Mg2SeO [R-3m, #166], neutral Se vacancy defect (Vac_Se), Se-rich / ML-r2SCAN / formation enthalpy 4.2 eV
P63/mmc Er(0001) on Pm-3m CsBr(110) / ML-r²SCAN+rVV10 (remark: this method failed a lab check) / ideal work of separation 0.5 J/m^2
amorphous Sb56Al29Y15 oxynitride with 15% N / ML-r2SCAN (remark: a learned potential made the glass) / zero-frequency dielectric constant 17
CaZnMgF6 [P42nm] / ML-HSE06 / electronic dielectric constant 2.0
ThCl4(101) on top of SrZnO2(001) / ML-r²SCAN+rVV10 with HSE06 band edges / valence band offset (ThCl4 relative to SrZnO2) -0.7 eV
SrMg3(CO3)4 [R32, #155] / ML-r2SCAN (remark: without LO-TO splitting) / highest Γ-point phonon frequency 1517 1/cm
TaGaSb5Se3 [Fm-3m, #225] / ML-HSE06 / predicted band-gap energy 0.0 eV
PtCo(CN)4 [P42/mcm], (111) surface, from the bulk band edges / ML-r2SCAN / valence band maximum below the vacuum level 6.6 eV
Pt2In [P63/mmc, #194], (10-10) facet / ML-r2SCAN / r2SCAN-calculated adsorption energy E_ads for H2O -0.4 eV
CaBi3O4Cl3 [I4mm, #107] / ML-r²SCAN+rVV10 / predicted band-gap energy 1.8 eV
Ca2La10YSc5 [Fddd] / ML-PBEsol / electrical resistivity at 300 K 170 μΩ·cm
amorphous zinc tin zirconium oxide (Sn/(Zn+Sn+Zr) = 0.37, Zr/(Zn+Sn+Zr) = 0.03) / ML-r²SCAN+rVV10 (remark: a learned potential made the glass) / density (d) 6.1 g/cm³
Cmcm InVO4(010) on I-42d CuInS2(101) / ML-r²SCAN+rVV10 with HSE06 band edges / valence band offset (InVO4 relative to CuInS2) -2.9 eV
monolayer GeSe/Pt(111) / ML-r²SCAN+rVV10 / unrelaxed work of separation W_sep 2.2 J/m^2
Ba2LuO4 [I4/mmm, #139], (213) facet / ML-r²SCAN+rVV10 / workfunction 4.1 eV
BaHoMn4In4O13 [Pmn21, #31] / ML-r2SCAN / ΔEf -2.2 eV atom⁻¹
amorphous Nb0.8Sr0.2O1.6N0.4 on 4H-SiC / ML-r²SCAN with hybrid band edges (remark: a learned potential made the glass; this method failed a lab check) / conduction band offset (barrier for electrons) -0.6 eV
La0.5Y0.5ScO3–KNbO3 heterointerface, (001) orientation, at the in-plane lattice constant of KNbO3 / an ML model of a dielectric-dependent hybrid with spin–orbit coupling (remark: this method failed a lab check) / valence band offset (La0.5Y0.5ScO3 relative to KNbO3) -0.1 eV
Sr2InNbO6 [P21/c, #14], substitutional N on the O site (N_O) / ML-HSE06 (remark: further charges may be stable) / trap level Et − Ev (+1/0) 1.8 eV
CoSn2/F-terminated diamond(100) Schottky junction / ML-r²SCAN with HSE06 band edges (remark: this method failed a lab check) / barrier height ΦBn 1.4 eV
K3LuSi3O9 [Pmn21, #31] / ML-r2SCAN / valence-band hole effective mass 10 m₀
Pm-3m HoHg(110) on I41/a CaWO4(112), fit 2 / ML-r²SCAN+rVV10 with HSE06 band edges (remark: this method failed a lab check; 4f levels left out) / barrier height ΦBn 0.6 eV
Ca2TiO4 [Pbca, #61] / ML-r2SCAN (remark: without LO-TO splitting) / highest Γ-point phonon frequency 766 1/cm
Gd3InO [Pm-3m, #221], (111) facet / an ML model of the study of adsorption in HSE06+D4 (starting from r²SCAN's structures) / HSE06+D4 adsorption energy of hydrogen -1.2 eV